Values estimated by a neural network for known or invented materials (not first-principles results).

Formula	Symmetry	Functional	Birefringence value (Δn) at λ = 589 nm
Al$_{2}$CdI$_{2}$Cl$_{6}$	C2/m	ML-r2SCAN+U+rVV10 shifted to the HSE06 gap	0.121
N7H4OCl2	P21	ML-r2SCAN+rVV10 shifted to the HSE06 gap	0.49
CsAuU2V2O12	Pc	ML-r2SCAN shifted to the HSE06 gap	0.106
Al$_{2}$MnF$_{2}$Br$_{6}$	Cc	ML-r2SCAN+U+rVV10 shifted to the HSE06 gap	0.049
SiPuO$_{5}$	C2/c	ML-r2SCAN shifted to the HSE06 gap	0.29
RhYO$_{3}$	Cc	ML-r2SCAN+U shifted to the HSE06 gap	0.31
As$_{4}$W$_{2}$O$_{15}$	C2/m	ML-r2SCAN+U shifted to the HSE06 gap	0.101
Ba$_{8}$As$_{5}$H	I$\bar{4}$	ML-r2SCAN+rVV10 shifted to the HSE06 gap	0.229
SnV$_{2}$Be$_{2}$BaF$_{12}$	Amm2	ML-r2SCAN+U shifted to the HSE06 gap	0.0226
AlBeYTe$_{4}$	Imma	ML-r2SCAN+rVV10 shifted to the HSE06 gap	0.193
NbZrBi$_{3}$O$_{9}$	P2$_{1}$	ML-r2SCAN shifted to the HSE06 gap	0.055
La6Ga11TaO28	C2	ML-r2SCAN shifted to the HSE06 gap	0.026
Cs3LiIr2Cl4F8	C2/c	ML-r2SCAN+rVV10 shifted to the HSE06 gap	0.33
Li2CaSiSe2Te2	C2	ML-r2SCAN shifted to the HSE06 gap	0.094
Cs3RbCu2Bi2	P3m1	ML-r2SCAN+rVV10 shifted to the HSE06 gap	1.14
PuGe$_{2}$O$_{6}$	C2/m	ML-r2SCAN shifted to the HSE06 gap	0.083